Estimates, from a fitted model

Columns: ML-estimated band gap energy [eV]; ML-estimated fusion temperature [K]
RbEuI3: 2.67 900
Ba0.85Na0.15O: 4.16 1900
NbAgS3: 0.84 1300
Ce3CuSnS7: 1.97 1600
CsCeCdS3 (Cmcm): 2.67 1500
iron(III) selenide: 0.76 1000
CsGa5Zn4Te12: 1.72 1100
Ge2H2O3: 4.98 500
InSbSe3: 1.24 920
Ga2CN3: 3.66 1400
Al0.1In0.9Sb: 0.40 830
EuS6: 1.70 730
BeTe0.95O0.05: 2.51 1700
RbCrSnSe4: 0.99 1000
ZrS1.9Se0.1: 1.70 1600
CeCdAgS3 (Pnma): 2.04 1400